ML-DFT-r2SCAN predicts that Pd6Ag2BP [R-3] has a bulk modulus of 152 GPa.
ML-r²SCAN+rVV10 gives Np(P2S6)2 [I4_1/a] a hole mass of 5.8 m_e.
ML-DFT-r2SCAN gives amorphous Ti71Nb17Zn12 oxide (remark: a learned potential made the glass) a static dielectric constant of 29.3.
ML-DFT-r2SCAN predicts that amorphous Si17C44H39 (density 1.864 g/cm³) (remark: a learned potential made the glass) has a static dielectric constant of 5.71.